Estimates, from a fitted model

Columns: ML-estimated tensile modulus [gigapascals]; ML-estimated highest phonon frequency [cm⁻¹]; ML-estimated indentation hardness [GPa]
Pt3Si | 180 360 4.59
SbBO4 | 150 1100 8.8
NiC | 240 870 9.3
Ta0.85V0.15C | 514 720 35.6
yttrium(III) selenide | 66 220 2.75
AlB2Co2 | 290 790 10.3
Co8Er3Sn4 | 160 270 6.2
O9S2Sr3 | 74 1200 2.42
CrGe2 | 210 270 4.87
cubic Co0.99Sn0.01 (space group Fm-3m) | 210 270 1.59
Ba2Tb4Al4In2Te17 | 44 300 2.23
O5PtRu2 | 210 730 10.9
Nb2Pd3 | 210 230 3.90
GaGeNa | 50 250 2.70
SmTa5 | 130 190 3.65
C9Mn8NTi2 | 310 910 15.1